NiAl(110)/Y₂Si₂O₇(110) (thortveitite structure) interface | ML-r²SCAN+rVV10 (remark: this method failed a lab check) | work of separation: 0.96 J/m²
Ir(111)/MoC(10−10) (tungsten carbide structure) interface | ML-r²SCAN+rVV10 (remark: this method failed a lab check) | work of separation: 5.09 J/m²